Surrogate-model predictions

[ML-predicted r2SCAN+rVV10] VNi3 (001) [I4/mmm]/GeS (001) [Pnma] interface (remark: this method failed a lab check: work of separation): work of separation = 2.27 J/m²
[ML-predicted r2SCAN+rVV10] ScGe (010) [Cmcm]/LiAlGe (110) [F-43m] interface (remark: this method failed a lab check: work of separation): work of separation = 1.53 J/m²
[ML-predicted r2SCAN+rVV10] Nb2AlC (0001) [P6_3/mmc]/TlBiS2 (0001) [R-3m] interface (remark: this method failed a lab check: work of separation): work of separation = 1.07 J/m²
[ML-predicted r2SCAN+rVV10] MgCl2 (0001) [P-3m1]/Sr2Ge (001) [Pnma] interface: work of separation = 0.3 J/m²
[ML-predicted r2SCAN+rVV10] LaSe (100) [Fm-3m]/V3Ge (100) [Pm-3n] interface: work of separation = 1.79 J/m²
[ML-predicted r2SCAN+rVV10] LaPd3 (100) [Pm-3m]/YbSi2 (10-11) [P6/mmm] interface: work of separation = 3.08 J/m²
[ML-predicted r2SCAN+rVV10] Pt (111) [Fm-3m]/InBO3 (10-11) [R-3c] interface (remark: this method failed a lab check: work of separation): work of separation = 1.19 J/m²
[ML-predicted r2SCAN+rVV10] YPt3 (110) [Pm-3m]/BiO2 (100) [C2/c] interface (remark: this method failed a lab check: work of separation): work of separation = 3.21 J/m²
[ML-predicted r2SCAN+rVV10] CuAl2 (101) [I4/mcm]/Ag2BaS2 (0001) [P-3m1] interface (remark: this method failed a lab check: work of separation): work of separation = 1.31 J/m²
[ML-predicted r2SCAN+rVV10] YB2 (10-10) [P6/mmm]/Sb2Te (0001) [P-3m1] interface: work of separation = 2.03 J/m²
[ML-predicted r2SCAN+rVV10] Ac (100) [Fm-3m]/SrSe (100) [Fm-3m] interface (remark: this method failed a lab check: work of separation): work of separation = 0.66 J/m²
[ML-predicted r2SCAN+rVV10] Fm-3m InTe(111) on C2/m NbTe2(20-1): work of separation = 0.5 J/m²
[ML-predicted r2SCAN+rVV10] YZn (111) [Pm-3m]/SrGa4 (112) [I4/mmm] interface: work of separation = 1.91 J/m²
[ML-predicted r2SCAN+rVV10] Pnma PdGe(101) on R-3m Sb2Te2Se(0001) (remark: this method failed a lab check: work of separation): work of separation = 0.85 J/m²
[ML-predicted r2SCAN+rVV10] Ni3Sn4 (100) [C2/m]/MgAs4 (101) [P4_12_12] interface (remark: this method failed a lab check: work of separation): work of separation = 1.42 J/m²
[ML-predicted r2SCAN+rVV10] YB6 (110) [Pm-3m]/NbTe4 (100) [P4/mcc] interface: work of separation = 1.01 J/m²
[ML-predicted r2SCAN+rVV10] Fm-3m Mg2Sn(110) on F-43m CdTe(110): work of separation = 1.12 J/m²
[ML-predicted r2SCAN+rVV10] VH2 (111) [Fm-3m]/MgH2 (100) [P4_2/mnm] interface (remark: this method failed a lab check: work of separation): work of separation = 1.43 J/m²
[ML-predicted r2SCAN+rVV10] LiTl (100) [Pm-3m]/Bi2OS2 (001) [P4/nmm] interface (remark: this method failed a lab check: work of separation): work of separation = 0.76 J/m²
[ML-predicted r2SCAN+rVV10] AlAs (110) [F-43m]/CdGeAs2 (100) [I-42d] interface: work of separation = 0.92 J/m²
[ML-predicted r2SCAN+rVV10] C2/m Nb2Se(001) on Im-3m Fe(111): work of separation = 2.13 J/m²
[ML-predicted r2SCAN+rVV10] Ir4Si5 (001) [P2_1/m]/YB4 (100) [P4/mbm] interface: work of separation = 2.92 J/m²
[ML-predicted r2SCAN+rVV10] GaAs (111)B [F-43m]/CaCd2Sb2 (0001) [P-3m1] interface: work of separation = 1.11 J/m²
[ML-predicted r2SCAN+rVV10] MgH2 (110) [P4_2/mnm]/ZnTe (110) [F-43m] interface: work of separation = 0.71 J/m²
[ML-predicted r2SCAN+rVV10] NbAs (001) [I4_1md]/NiSi (111) [Pnma] interface: work of separation = 4.39 J/m²
[ML-predicted r2SCAN+rVV10] VRh3 (100) [Pm-3m]/WB (112) [I4_1/amd] interface: work of separation = 5 J/m²
[ML-predicted r2SCAN+rVV10] Pm-3n W(100) on I4/m Nb5Te4(110): work of separation = 2.48 J/m²
[ML-predicted r2SCAN+rVV10] Ti2AlN (0001) [P6_3/mmc]/PaN (100) [Fm-3m] interface: work of separation = 2.89 J/m²
[ML-predicted r2SCAN+rVV10] P63/m Ti3Se4(10-10) on R-3 Mo3Te4(10-11): work of separation = 1.1 J/m²
[ML-predicted r2SCAN+rVV10] ScAl3 (100) [Pm-3m]/BaHCl (001) [P4/nmm] interface (remark: this method failed a lab check: work of separation): work of separation = 0.31 J/m²
[ML-predicted r2SCAN+rVV10] TiN(001) on BaWO4(101) (scheelite structure) (remark: this method failed a lab check: a work of adhesion's change between two substrates): work of separation = 0.66 J/m²
[ML-predicted r2SCAN+rVV10] CuAu (101) on an IrO2 (110) (rutile type) substrate (remark: this method has passed no lab check, and failed one on pairs that react): work of separation = 1.93 J/m²